Estimates from a network trained on simulations for known or invented materials (not simulated directly):

According to ML-DFT-r2SCAN, the a-HfSiO4/Zr3Hf interface (remark: a learned potential made the glass; this method failed a lab check) has a metal gate effective work function of 3.92 eV.